Surrogate-model predictions

zinc-blende SiGe, complex of a Na interstitial and a Li interstitial, alloy in an ordered configuration by ML-predicted HSE06 → binding energy Eb (neutral pair from neutral constituents, positive if bound) 0.13 eV
ferroelectric orthorhombic hafnium dioxide, complex of Mo at the Hf position and Mg at the Hf position by surrogate HSE06 (remark: shallow levels aren't counted) → (2+/3+) CTL above the VBM 0.41 eV
θ-aluminium oxide (C2/m), complex of an O vacancy and Sc at the Al position by ML-predicted HSE06 → binding energy Eb (neutral pair from neutral constituents, positive if bound) 0.33 eV
indium gallium zinc oxide (P2/m), complex of Mg at the In position and La at the Ga position, alloy in an ordered configuration by estimated HSE06 → binding energy Eb (Fermi level at the valence band maximum, positive if bound) 0.38 eV
bixbyite indium sesquioxide, complex of Te at the O position and I at the O position by ML-estimated HSE06 → binding energy Eb (Fermi level at the host's own trapped hole's level, positive if bound) -2.23 eV
hexagonal La2O3 (P-3m1), Sc on La's site next to a vacancy of O by ML-predicted HSE06 → binding energy Eb (Fermi level in the middle of the gap, positive if bound) 0.52 eV
rutile stannic oxide, complex of S at the O position and Cl at the O position by surrogate HSE06 (remark: shallow levels aren't counted) → (3+/5+) CTL above the VBM 0.57 eV
rhombohedral LaAlO3 (R-3c), Sn on La's site next to Ti on La's site by estimated HSE06 (remark: shallow levels aren't counted) → (2-/-) CTL above the VBM 4.67 eV
hafnium zirconate (Pc), complex of Y at the Hf position and Fe at the Zr position, alloy in an ordered configuration by ML-HSE06 → binding energy Eb (neutral pair from neutral constituents, positive if bound) 0.62 eV
monoclinic zirconium oxide (P21/c), complex of Li at the Zr position and Al at the Zr position by ML-HSE06 (remark: shallow levels aren't counted) → (2-/-) CTL above the VBM 1.33 eV
diamond cubic elemental silicon (Fd-3m), complex of a Fe interstitial and a Cr interstitial by ML-HSE06 (remark: shallow levels aren't counted) → (+/2+) CTL above the VBM 0.43 eV
α-quartz SiO2 (P3221), Fe on Si's site next to interstitial F by ML-HSE06 → binding energy Eb (Fermi level at the conduction band minimum, positive if bound) -0.86 eV
cubic diamond (carbon), complex of a Mn interstitial and As on a lattice site by estimated HSE06 (remark: shallow levels aren't counted) → (0/+) CTL above the VBM 3.54 eV
2H-molybdenum(IV) sulfide (P63/mmc), complex of Mg at the Mo position and As at the Mo position by surrogate HSE06 → binding energy Eb (As_Mo′ + Mg_Mo′′ → (As_Mo–Mg_Mo)′′′, positive if bound) -0.19 eV
B3 aluminium arsenide, complex of Se at the As position and C at the As position by estimated HSE06 → binding energy Eb (C_As′ + Se_As^• → (C_As–Se_As)^×, positive if bound) 0.38 eV
cubic cerium(IV) oxide, complex of a Li interstitial and Li at the Ce position by surrogate HSE06 (remark: shallow levels aren't counted) → (0/+) CTL above the VBM 0.88 eV